| crystal | symmetry | functional | rms Fermi velocity [×10⁵ m/s] |
|---|---|---|---|
| barium yttrium phosphide (BaY<sub>3</sub>P<sub>4</sub>) | P2/c, monoclinic | ML-r²SCAN+rVV10 | 3.70 |
| Ca<sub>2</sub>PtAu<sub>3</sub>Al<sub>4</sub> intermetallic | P-4m2, tetragonal | ML-r²SCAN | 6.77 |